Machine-learning estimates, not calculations

estimated r²SCAN+rVV10 predicts that Pm-3n Nb3Sn(110) on Cmcm CaPtO3(110) (remark: this method failed a lab check: work of separation) has a work of separation of 5.12 J m⁻².
estimated r²SCAN+rVV10 predicts that P-6m2 MoC(10-10) on Pnma YCuS2(001) (remark: this method failed a lab check: work of separation) has a work of separation of 0.92 J m⁻².
estimated r²SCAN+rVV10 gives Cmcm NiB(010) deposited on Pnnm OsP₂(101) (remark: this method failed a lab check: work of separation) a work of separation of 2.74 J m⁻².
estimated r²SCAN+rVV10 gives Fd-3m LaRu₂(100) deposited on Fm-3m Co(100) a work of separation of 3.56 J m⁻².
estimated r²SCAN+rVV10 gives Pnma Cr3C(001) on Ibam Ba2ZnAs2(110) (remark: this method failed a lab check: work of separation) a work of separation of 1.57 J m⁻².
estimated r²SCAN+rVV10 gives Fm-3m ThN(100) deposited on Cmc2₁ Bi₂SiO₅(100) (remark: this method failed a lab check: work of separation) a work of separation of 3.57 J m⁻².
estimated r²SCAN+rVV10 gives P-42₁m AgYTe₂(001) deposited on I4₁/a CaMoO₄(001) a work of separation of 0.81 J m⁻².
estimated r²SCAN+rVV10 predicts that Pm-3n Nb₃Sn(100) deposited on P-6m2 MoP(0001) has a work of separation of 4.32 J m⁻².
estimated r²SCAN+rVV10 predicts that P4/mmm PdHg(110) deposited on Pm-3m RbAu(110) (remark: this method failed a lab check: work of separation) has a work of separation of 1.02 J m⁻².
estimated r²SCAN+rVV10 gives P6₃/mcm Y₅Ge₃(10-10) deposited on P6₃/mmc Hf(0001) a work of separation of 3.1 J m⁻².
estimated r²SCAN+rVV10 predicts that P-4m2 AlInAs2(001) [zincblende (100)] on F-43m BN(100) has a work of separation of 1.35 J m⁻².
estimated r²SCAN+rVV10 gives Cmcm NbB(010) deposited on Pmn2₁ Cu₃AsS₄(110) (remark: this method failed a lab check: work of separation) a work of separation of 3.08 J m⁻².
estimated r²SCAN+rVV10 gives P6/mmm YbSi₂(10-11) deposited on Cc Cu₂SiSe₃(010) (remark: this method failed a lab check: work of separation) a work of separation of 1.2 J m⁻².
estimated r²SCAN+rVV10 predicts that Fm-3m GeTe(110) deposited on Fm-3m SnTe(100) has a work of separation of 0.4 J m⁻².
estimated r²SCAN+rVV10 gives P6₃mc Ru₇B₃(0001) deposited on Pm-3m VTc(111) a work of separation of 5.32 J m⁻².
estimated r²SCAN+rVV10 gives Pmmn Cu3Al(001) on Fm-3m Ag(111) a work of separation of 2.38 J m⁻².
estimated r²SCAN+rVV10 gives P6/mmm NdGa2(10-11) on I41/amd Mg2NF(101) (remark: this method failed a lab check: work of separation) a work of separation of 1.63 J m⁻².
estimated r²SCAN+rVV10 gives Fm-3m Pb(100) deposited on Pnma Co₂Si(100) a work of separation of 2.66 J m⁻².
estimated r²SCAN+rVV10 predicts that P-6m2 WN(0001) on Fm-3m SrTe(100) (remark: this method failed a lab check: work of separation) has a work of separation of 1.66 J m⁻².
estimated r²SCAN+rVV10 gives Li₂SiO₃(100) covered by Al(001) (remark: this method failed a lab check: a work of adhesion's change between two substrates) a work of separation of 0.47 J m⁻².
estimated r²SCAN+rVV10 gives Fm-3m SrCl₂(111) deposited on R-3m Ca₂AsI(0001) a work of separation of 0.44 J m⁻².
estimated r²SCAN+rVV10 gives Pm-3m YPt3(111) on P-3m1 SrMg2N2(0001) (remark: this method failed a lab check: work of separation) a work of separation of 1.86 J m⁻².
estimated r²SCAN+rVV10 predicts that I-42m Cu₂ZnSiTe₄(001) deposited on P4₂/mnm FeGa₃(001) has a work of separation of 1.39 J m⁻².
estimated r²SCAN+rVV10 gives I4/mcm CoSn₂(110) deposited on P-3m1 ThCu₂P₂(0001) (remark: this method failed a lab check: work of separation) a work of separation of 1.04 J m⁻².
estimated r²SCAN+rVV10 predicts that Fm-3m PbSe(111) deposited on P6₃/m AcCl₃(10-10) has a work of separation of 0.3 J m⁻².
estimated r²SCAN+rVV10 gives I4/mcm Hf2Ge(112) on R-3c GaF3(01-12) (remark: this method failed a lab check: work of separation) a work of separation of 2 J m⁻².
estimated r²SCAN+rVV10 gives Pm-3n Mo₃Ge(111) deposited on Fm-3m AgBr(111) (remark: this method failed a lab check: work of separation) a work of separation of 2.31 J m⁻².
estimated r²SCAN+rVV10 predicts that P4/mmm MnPd(001) deposited on P6₃/mmc Zr₂InN(0001) has a work of separation of 3.72 J m⁻².
estimated r²SCAN+rVV10 gives Fm-3m Pd(110) on Pm-3m Sr3BiN(110) (remark: this method failed a lab check: work of separation) a work of separation of 2.34 J m⁻².
estimated r²SCAN+rVV10 predicts that P-31c Ti₃O(10-10) deposited on P6₃/mmc MoTe₂(0001) (remark: this method failed a lab check: work of separation) has a work of separation of 1.27 J m⁻².
estimated r²SCAN+rVV10 gives Fd-3m MgIn2S4(100) on I4/mmm Sr2ZnN2(001) a work of separation of 0.75 J m⁻².
estimated r²SCAN+rVV10 gives P6₃/mmc Ru(0001) deposited on Fm-3m Al(100) a work of separation of 4.66 J m⁻².